Rough figures, taken from calculations and perturbed at random

[approximate HSE06] wurtzite AlN, Zr-on-Al substitution and a single S atom replacing N on neighbouring sites: position of the 0/-1 level above the VBM = 6.09 eV
[approximate HSE06] zinc-blende ZnS, Zn vacancy next to the Zn monovacancy (remark: v_Zn–v_Zn can rearrange into a lower defect): binding energy (positive if they attract) (v_Zn(-2) + v_Zn(-1) → v_Zn–v_Zn(-3)) = 0.12 eV